These calculated values have been blurred a little, so none is exact.

In this work, the shift of the electron barrier for the Sb-on-Si defect in atomic layer 2 (site 4, next to 4 Si atoms) of the Si/amorphous Pt₀.₅₀Si₀.₅₀ junction, sample 2 at the approximate HSE06 with spin–orbit coupling level is about -0.27 eV.
When Pbcn Mo2C(101) on Fm-3m Pd(110) is treated with approximate r2SCAN+rVV10, the work of separation is 4.52 J/m².
Estimated binding energy (positive if they attract) (between neutral defects) for In on a lattice site complexed with As on a lattice site (In_Ge–As_Ge) in Ge (approximate HSE06): about 1.39 eV.
Q: What is the approximate HSE06 energy relative to the main interface site (in place of In, in the interior of InP) for Ga- or In-site Ge at the In₀.₅Ga₀.₅As-on-InP(001) interface (1.43×10¹⁴ cm⁻²)? A: 0.20 eV.
For B for Si in plane 3 (site 2, with 4 Si as neighbours) at a contact of amorphous Ti0.50Si0.50 on Si, sample 22, approximate HSE06 (VASP, unrelaxed, k points: 2) gives the shift of the electron barrier as about 0.77 eV.
With the approximate HSE06 functional, the transition level above valence band (+1/0) for Ge on Ga's site next to N on O's site in beta-Ga2O3 (C2/m) works out to about 1.5 eV.
With the approximate HSE06 functional, the binding energy (positive if they attract) (between neutral defects) for W at the In position complexed with Hf at the In position (W_In–Hf_In) in bixbyite In₂O₃ (Ia3̄) works out to -0.71 eV.
With the approximate HSE06 functional, the binding energy (positive if they attract) (between neutral defects) for the F interstitial complexed with F at the O position (Fᵢ–F_O) in InGaZnO₄ (P2/m, ordered alloy) (remark: F_i can rearrange into a lower defect) works out to 3.12 eV.
Checked the approximate HSE06 binding energy (positive if they attract) (Hf_Ge(0) + P_Ge(-1) → Hf_Ge–P_Ge(-1)) for P at the Ge position complexed with Hf at the Ge position (P_Ge–Hf_Ge) in quartz-type GeO₂ (remark: the host may rearrange around Hf_Ge–P_Ge(-1); the host may rearrange around P_Ge(-1)) and got 0.51 eV.
Within approximate r2SCAN, the vacancy formation energy for diffusion of Au-site Re via Au vacancies in Au comes to 0.6 eV.
Modelling Sb in place of Ge or Si at the interface of Si0.5Ge0.5 on Si(110) (0.6×10¹⁴ per cm²) (remark: the alloy is an ordered stand-in) with approximate r2SCAN, one finds that the segregation energy (from the interior of Si) is -0.01 eV.
The conduction offset (film less substrate) for tetragonal K₂HgO₂(001) on rhombohedral CaCN₂(011̄2), according to approximate r2SCAN+rVV10 with HSE06 band edges, is -1.27 eV.
For the electron barrier from the lower sheet into the upper for the PtTeS/MoSe₂ vdW heterojunction, the approximate r2SCAN+rVV10 with HSE06 band edges value is about -1.59 eV.
Entry for the MoB(110)/Cu(001) interface: approximate r2SCAN+rVV10 work of separation = about 2.81 J/m².
